Machine-learning estimates, not calculations

When Ca on the Al site paired with a Mn atom at an interstitial site in wurtzite AlN is calculated with estimated HSE06, the fixed-charge binding energy for Ca_Al(-1) + Mn_i(0) → Ca_Al–Mn_i(-1) is 0.37 eV.
When a vacant Zn site adjacent to the Zn_Ga substitutional defect in crystalline InGaZnO4, with Ga and Zn ordered in rows is calculated with ML-HSE06, the binding energy at E_F = the conduction band's bottom is -0.69 eV.
When a complex of a Si_C substitution and tellurium substituting for carbon in 4H-SiC is calculated with surrogate HSE06, the binding energy (positive if they attract) (Si_C(0) + Te_C(+2) → Si_C–Te_C(+2)) is -0.02 eV.
When the first-neighbour pair formed by interstitial Mn and Ta substituting for Hf in monoclinic HfO2 is calculated with surrogate HSE06, the energy gain upon Ta_Hf(+1) + Mn_i(0) → Ta_Hf–Mn_i(+1) is 0.22 eV.